Surrogate-model predictions (not simulated directly):

crystal, symmetry, system, theory, remark, result
Bi2InRhO6, P21/c, -, ML-r2SCAN meta-GGA, -, formation energy from the elements -1.3 eV atom⁻¹
"amorphous strontium silicon aluminum oxide (Si/(Sr+Si+Al) = 0.42, Al/(Sr+Si+Al) = 0.15)", -, -, an ML model of a learned potential, -, density ρ 3.4 g/cm3
In6Bi4TeAu4, P3m1, -, ML-r²SCAN+rVV10, -, estimated bandgap energy 0.0 eV
"amorphous Se-Sb-C (33 at.% Sb and 8 at.% C, balance Se)", -, -, an ML model of a learned potential, -, density ρ 4.9 g/cm3
Ni6PtSb, Fm-3m, -, ML-r2SCAN meta-GGA, -, estimated bandgap energy 0.0 eV
NbIr(101) [P4/mmm] on top of InP(110) [F-43m], -, -, ML-r²SCAN+rVV10, this method failed a lab check, W_sep 2.5 J m⁻²
Ca3Mg3N4, Ia-3, -, ML-r²SCAN+rVV10, -, shear elastic modulus 61 GPa
MgCu4Zn3, R-3m, (10-110)-oriented surface, ML-RPBE, -, DFT-RPBE adsorption energy E_ads of H 0.0 eV
Ca3WO5Cl2, Pnma, 300 K, ML-r2SCAN meta-GGA, -, isotopically pure lattice thermal conductivity 1.4 W/(m·K)
"amorphous tantalum lanthanum silicon titanium oxide (La/(Ta+La+Si+Ti) = 0.28, Si/(Ta+La+Si+Ti) = 0.17, Ti/(Ta+La+Si+Ti) = 0.07)", -, -, ML-r²SCAN+rVV10, a learned potential made the glass, density ρ 6.4 g/cm3
Ta2N(10-10) [P-31m] on top of CeO2(111) [Fm-3m], -, -, ML-r²SCAN+rVV10, this method failed a lab check, W_sep 3.0 J m⁻²
RhGa on O-terminated diamond(111), -, -, ML-r²SCAN with HSE06 band edges, this method failed a lab check, Schottky barrier to the conduction band 4.1 eV